{"formula": "amorphous Ge18Se51Te31", "xc": "ML-DFT (r2SCAN)", "remark": "a learned potential made the glass", "static dielectric constant": 13.9}